| Compound | Symmetry | System | Method | Remark | Result |
|---|---|---|---|---|---|
| Ta3B4/Si(001) contact | - | - | ML-r2SCAN with HSE06 band edges | this method failed a lab check | n-type Schottky barrier height 0.49 eV |
| Fe2IrB2 | P4/mbm | - | ML-r2SCAN | - | formation energy per atom -0.19 eV per atom |
| I4/mmm VNi3(112) on I4/mcm Ba3TiS5(001), fit 2 | - | - | ML-r2SCAN+rVV10 with HSE06 band edges | this method failed a lab check | n-type Schottky barrier height 0.59 eV |
| BAs(111)B (F-43m) on a Th3N4(0001) (R-3m) substrate | - | - | ML-r2SCAN+rVV10 with HSE06 band edges | - | valence band offset ΔEv (positive if lower in the substrate) 1.19 eV |
| InAl7N8 | Cm | Mg on Al's site | ML-HSE06 | further charges may be stable | charge-state transition level (0/1-) referenced to the VBM 0.60 eV |
| As2Se3 | R-3m | pair of As_Se and Se_As antisite defects, charge: 0 | ML-r2SCAN+rVV10 | - | formation energy of a close antisite pair 1.00 eV |
| Ac2Al3Ge | P1 | - | ML-r2SCAN | - | formation energy per atom -0.56 eV per atom |
| SrCuIr3 | Im-3m | neutral V_Ir center, Ir-rich | ML-r2SCAN | - | ΔEf 0.78 eV |
| (30-1)-oriented CaOsSi2 surface | P2_1/m | - | ML-r2SCAN | - | WF 3.97 eV |
| Pt3Sn/4H-SiC(000-1) contact | - | - | ML-r2SCAN | - | interfacial energy σ 0.03 J m⁻² |
| GaS(0001) (P6_3/mmc) on an Al2O3(100) (C2/m) substrate | - | - | ML-r2SCAN+rVV10 with HSE06 band edges | - | valence band offset ΔEv (positive if lower in the substrate) 1.77 eV |
| Cu2CdSiTe2Se2 | Fmm2 | Sm_Cd center | ML-r2SCAN+rVV10 with HSE06 band edges | further charges may be stable; 4f levels left out | charge-state transition level (0/1-) referenced to the VBM 1.23 eV |
| Ga2O3(10-11) (R-3c) on a HfO2(001) (P4_2/nmc) substrate | - | - | ML-r2SCAN+rVV10 with HSE06 band edges | - | valence band offset ΔEv (positive if lower in the substrate) -0.04 eV |
| La7Ti3N11 | Pmc2_1 | - | ML-r2SCAN | - | static relative permittivity 39.3 |
| RbSO3F | Pnma | - | ML-r2SCAN | - | formation energy per atom -1.95 eV per atom |
| BeAl2SiP4 | P21/m | - | ML-r2SCAN+rVV10 | - | isotopically pure average lattice thermal conductivity at room temperature (r2SCAN, BTE) 50 W/(m K) |